SrCa₆La₆EuZr₁₄N₂₈ [P1] / ML-DFT (r2SCAN) / heat of formation: -1.69 eV per atom
MoSeO₆ [P2₁/c] / ML-DFT (r2SCAN) / heat of formation: -1.22 eV per atom
SrLaScSe₄ [I2₁2₁2₁] / ML-hybrid DFT (HSE06) / heat of formation: -2.11 eV per atom
LuTa7O19 [P-6c2] / ML-DFT (r2SCAN) / heat of formation: -3.19 eV per atom
Gd₃Nb₂S₃O₁₆F₅ [P3m1] / ML-rev-vdW-DF2 / heat of formation: -2.66 eV per atom
Cs₂NdBaBi₄O₁₂ [P4/mmm] / ML-r2SCAN+rVV10 / heat of formation: -1.84 eV per atom
HfW₂V [Fm-3m] / ML-DFT (r2SCAN) / heat of formation: 0.13 eV per atom
Zn₈Ag₄Sn₉Au₆ [P4/m] / ML-DFT (r2SCAN) / heat of formation: -0.03 eV per atom
Mn₃CoAs₂ [P-4m2] / ML-DFT (r2SCAN) / heat of formation: -0.33 eV per atom
Ba₂IrSeC [P4/mmm] / ML-r2SCAN+rVV10 / heat of formation: -0.95 eV per atom
TiAgIn [Cmcm] / ML-DFT (r2SCAN) / heat of formation: -0.10 eV per atom
Y₂Cu₂Si [Cmcm] / ML-DFT-PBEsol / heat of formation: -0.49 eV per atom
Sc₈InGa₆B₂ [Cmcm] / ML-DFT (r2SCAN) / heat of formation: -0.63 eV per atom
MgHfSi₂O₇ [Imma] / ML-r2SCAN+rVV10 / heat of formation: -3.21 eV per atom
Mg₂Ti₈Al [Pca2₁] / ML-DFT (r2SCAN) / heat of formation: -0.01 eV per atom
KY(CN₂)₂ [Pbcn] / ML-DFT (r2SCAN) / heat of formation: -0.88 eV per atom
InHf₃S₆ [P-31m] / ML-r2SCAN+rVV10 / heat of formation: -1.59 eV per atom
Y₆CoTe₅ [C2/m] / ML-DFT (r2SCAN) / heat of formation: -1.35 eV per atom
YGa₂Ge₂ [P-3m1] / ML-DFT (r2SCAN) / heat of formation: -0.41 eV per atom
Sc₃Bi₃Mg₂ [Cmcm] / ML-DFT (r2SCAN) / heat of formation: -0.54 eV per atom
Ba₂Pt₃AuSn₄ [P-4m2] / ML-DFT-PBEsol / heat of formation: -0.75 eV per atom
Ca₂LaBiO₆ [P2₁/c] / ML-DFT (r2SCAN) / heat of formation: -2.59 eV per atom
ordered Rb₀.₅Na₀.₅Si [P6₁] / ML-DFT (r2SCAN) / heat of formation: -0.09 eV per atom
Y₂RuO₆ [C2] / ML-DFT (r2SCAN) / heat of formation: -2.58 eV per atom